Surrogate-model predictions for possibly hypothetical materials.

ML-DFT-HSE06 gives Ce<sub>3</sub>NiS<sub>6</sub> (#36) an estimated band gap E<sub>g</sub> of 0.41 eV.
ML-DD-r2SCANH with spin-orbit coupling predicts that Mg<sub>2</sub>YB<sub>2</sub>N<sub>4</sub>Cl (#164) has an estimated band gap E<sub>g</sub> of 5.08 eV.
ML-GW (G₀W₀@r2SCAN) predicts that Rb<sub>2</sub>Pd<sub>3</sub>S<sub>4</sub> (#70) has an estimated band gap E<sub>g</sub> of 2.32 eV.
ML-DFT-HSE06 predicts that Ba<sub>2</sub>LaPaO<sub>6</sub> (#14) has an estimated band gap E<sub>g</sub> of 5.34 eV.
ML-DFT-HSE06 predicts that Ti2Os4AlSb (P4/mmm) has an estimated band gap E<sub>g</sub> of 0.71 eV.
ML-DFT-HSE06 predicts that InGaAg2TeS6 (Pmc21) has an estimated band gap E<sub>g</sub> of 1.81 eV.
ML-DFT-HSE06 predicts that CH3EuO7S (P321) has an estimated band gap E<sub>g</sub> of 2.83 eV.
ML-DD-r2SCANH with spin-orbit coupling gives Li<sub>3</sub>Nd<sub>3</sub>Cu<sub>6</sub>Bi<sub>2</sub>O<sub>15</sub> (#7) (remark: 4f levels left out) an estimated band gap E<sub>g</sub> of 2.23 eV.
ML-DFT-HSE06 gives Li2Mg3PuO6 (C2/m) an estimated band gap E<sub>g</sub> of 3.20 eV.
ML-DD-RSH-CAM with spin-orbit coupling predicts that B<sub>6</sub>P (#166) has an estimated band gap E<sub>g</sub> of 3.38 eV.
ML-DD-RSH-CAM with spin-orbit coupling predicts that SrBi<sub>2</sub>Se<sub>4</sub> (#166) has an estimated band gap E<sub>g</sub> of 0.84 eV.
ML-DFT-HSE06 predicts that GeBr<sub>2</sub> (#227) has an estimated band gap E<sub>g</sub> of 3.16 eV.
ML-DFT-HSE06 predicts that Ba<sub>2</sub>Ga<sub>2</sub>Se<sub>5</sub> (#15) has an estimated band gap E<sub>g</sub> of 2.85 eV.
ML-DFT-HSE06 gives HfGa<sub>4</sub>Ge<sub>3</sub>Sb<sub>4</sub>O<sub>24</sub> (#25) an estimated band gap E<sub>g</sub> of 3.41 eV.
ML-DFT-HSE06 predicts that Rb<sub>2</sub>VTe<sub>3</sub> (#2) has an estimated band gap E<sub>g</sub> of 1.60 eV.
ML-DFT-HSE06 predicts that Ra<sub>3</sub>In<sub>4</sub>O<sub>9</sub> (#166) has an estimated band gap E<sub>g</sub> of 2.69 eV.
ML-DFT-HSE06 gives Sr5Ga2P6 (Pbam) an estimated band gap E<sub>g</sub> of 0.77 eV.
ML-DFT-HSE06 gives C<sub>15</sub>H<sub>19</sub>NO<sub>4</sub>Se (#4) an estimated band gap E<sub>g</sub> of 4.72 eV.
ML-G0W0 with spin-orbit coupling gives Ca4SiN4 (P-1) an estimated band gap E<sub>g</sub> of 2.79 eV.
ML-DFT-HSE06 predicts that Ga<sub>16</sub>PN<sub>15</sub> (#229) has an estimated band gap E<sub>g</sub> of 0.46 eV.
ML-DFT-HSE06 gives AcMg2TaN4 (Pmn21) an estimated band gap E<sub>g</sub> of 3.38 eV.
ML-DFT-HSE06 gives NaInNpO<sub>6</sub> (#88) an estimated band gap E<sub>g</sub> of 2.80 eV.
ML-DFT-HSE06 gives C5H5BF4NaNO (Pbcm) an estimated band gap E<sub>g</sub> of 5.02 eV.
ML-DFT-HSE06 gives La<sub>4</sub>CuZnTa<sub>2</sub>O<sub>12</sub> (#2) an estimated band gap E<sub>g</sub> of 1.73 eV.
ML-DFT-HSE06 predicts that B5CN4 (I-4) has an estimated band gap E<sub>g</sub> of 0.00 eV.
ML-HSEsol predicts that BeZr3Sn3S (Pmn21) has an estimated band gap E<sub>g</sub> of 0.00 eV.
ML-DFT-HSE06 predicts that Sr<sub>7</sub>ZrN<sub>6</sub> (#60) has an estimated band gap E<sub>g</sub> of 2.14 eV.
ML-DFT-HSE06 predicts that SrCa2GeS4 (P3m1) has an estimated band gap E<sub>g</sub> of 1.90 eV.
ML-DFT-HSE06 gives PtAu2CrO6 (P2) an estimated band gap E<sub>g</sub> of 0.29 eV.
ML-DFT-HSE06 predicts that FeMo<sub>4</sub>O<sub>12</sub> (#96) has an estimated band gap E<sub>g</sub> of 0.54 eV.
ML-DFT-HSE06 predicts that Ni<sub>3</sub>Al<sub>4</sub>O<sub>9</sub> (#2) has an estimated band gap E<sub>g</sub> of 4.71 eV.
ML-DD-r2SCANH with spin-orbit coupling gives Ca<sub>2</sub>SrTi<sub>3</sub>O<sub>9</sub> (#35) an estimated band gap E<sub>g</sub> of 4.03 eV.